ML estimates for known or invented materials.

At the ML-r2SCAN with HSE06's shift level, a-Se₅₇Sb₂₂S₂₁ (remark: a learned potential made the glass; this method failed a lab check) shows a predicted E_Tauc of 1.3 eV.

According to ML-r2SCAN with HSE06's shift, a-Si₀.₇₁P₀.₂₉O₁.₉₉N₀.₁ (remark: a learned potential made the glass; this method failed a lab check) has a predicted E_Tauc of 7.1 eV.

According to ML-r2SCAN with HSE06's shift, amorphous Si35Sb15Se50 (remark: a learned potential made the glass; this method failed a lab check) has a predicted E_Tauc of 1.5 eV.

According to ML-r2SCAN with HSE06's shift, a-Y₂O₃–ZrO₂–SiO₂ (25 mol% Y₂O₃, 40 mol% ZrO₂, 35 mol% SiO₂) (remark: a learned potential made the glass; this method failed a lab check) has a predicted E_Tauc of 5.5 eV.

According to ML-r2SCAN with HSE06's shift, a-ZrO₂–Ta₂O₅–Al₂O₃ (77.3 mol% ZrO₂, 20.2 mol% Ta₂O₅, 2.5 mol% Al₂O₃) (remark: a learned potential made the glass; this method failed a lab check) has a predicted E_Tauc of 4.9 eV.

According to ML-r2SCAN with HSE06's shift, a-HfO₂–PbO–ZrO₂ (58 mol% HfO₂, 37 mol% PbO, 5 mol% ZrO₂) (remark: a learned potential made the glass; this method failed a lab check) has a predicted E_Tauc of 3.5 eV.

According to ML-r2SCAN with HSE06's shift, a-SiO₂–TiO₂–ZnO (67 mol% SiO₂, 28 mol% TiO₂, 5 mol% ZnO) (remark: a learned potential made the glass; this method failed a lab check) has a predicted E_Tauc of 4.8 eV.

At the ML-r2SCAN with HSE06's shift level, amorphous Zr48W28Ni12Ta12 oxide (remark: a learned potential made the glass; this method failed a lab check) shows a predicted E_Tauc of 4.2 eV.

At the ML-r2SCAN with HSE06's shift level, a-Te₉₃In₇ (remark: a learned potential made the glass; this method failed a lab check) shows a predicted E_Tauc of 0.5 eV.

At the ML-r2SCAN with HSE06's shift level, amorphous Bi oxynitride with 50% N (remark: a learned potential made the glass; this method failed a lab check) shows a predicted E_Tauc of 1.9 eV.

At the ML-r2SCAN with HSE06's shift level, a-GeO₂-ZrO₂ (molar ratio 75:25) (remark: a learned potential made the glass; this method failed a lab check) shows a predicted E_Tauc of 5.0 eV.

At the ML-r2SCAN with HSE06's shift level, a-S₃₇Se₃₁As₁₈Zn₁₄ (remark: a learned potential made the glass; this method failed a lab check) shows a predicted E_Tauc of 1.8 eV.

According to ML-r2SCAN with HSE06's shift, a-Te₇₃S₂₂In₅ (remark: a learned potential made the glass; this method failed a lab check) has a predicted E_Tauc of 0.6 eV.

At the ML-r2SCAN with HSE06's shift level, a-B₂O₃–MgO–Al₂O₃–SiO₂ (43.4 mol% B₂O₃, 35.7 mol% MgO, 11.6 mol% Al₂O₃, 9.3 mol% SiO₂) (remark: a learned potential made the glass; this method failed a lab check) shows a predicted E_Tauc of 6.9 eV.

At the ML-r2SCAN with HSE06's shift level, a-Ge₃₆As₃₅In₂₉ (remark: a learned potential made the glass; this method failed a lab check) shows a predicted E_Tauc of 0.4 eV.

At the ML-r2SCAN with HSE06's shift level, amorphous Ge15Te64P21 (remark: a learned potential made the glass; this method failed a lab check) shows a predicted E_Tauc of 0.6 eV.

According to ML-r2SCAN with HSE06's shift, amorphous Si76Y24 oxynitride with 63% N (remark: a learned potential made the glass; this method failed a lab check) has a predicted E_Tauc of 4.5 eV.

According to ML-r2SCAN with HSE06's shift, a-SiO₂–SrO–Al₂O₃ (68.8 mol% SiO₂, 27.1 mol% SrO, 4.2 mol% Al₂O₃) (remark: a learned potential made the glass; this method failed a lab check) has a predicted E_Tauc of 6.4 eV.

At the ML-r2SCAN with HSE06's shift level, a-BaO-Al₂O₃ (molar ratio 96.9:3.1) (remark: a learned potential made the glass; this method failed a lab check) shows a predicted E_Tauc of 3.5 eV.

At the ML-r2SCAN with HSE06's shift level, a-Ta₂O₅–TiO₂–Nb₂O₅ (34.6 mol% Ta₂O₅, 49.6 mol% TiO₂, 15.8 mol% Nb₂O₅) (remark: a learned potential made the glass; this method failed a lab check) shows a predicted E_Tauc of 4.2 eV.

According to ML-r2SCAN with HSE06's shift, a-Al₂O₃–HfO₂–ZrO₂ (47.1 mol% Al₂O₃, 45.6 mol% HfO₂, 7.4 mol% ZrO₂) (remark: a learned potential made the glass; this method failed a lab check) has a predicted E_Tauc of 5.7 eV.

At the ML-r2SCAN with HSE06's shift level, amorphous Si48Hf41Al11 oxide (remark: a learned potential made the glass; this method failed a lab check) shows a predicted E_Tauc of 6.0 eV.

According to ML-r2SCAN with HSE06's shift, Lu₇₆Ga₂₀Si₄ amorphous alloy (remark: a learned potential made the glass; this method failed a lab check) has a predicted E_Tauc of 2.4 eV.

According to ML-r2SCAN with HSE06's shift, a-Sc₀.₄₈Hf₀.₄₈Al₀.₀₄O₀.₉₃N₀.₅₄ (remark: a learned potential made the glass; this method failed a lab check) has a predicted E_Tauc of 3.5 eV.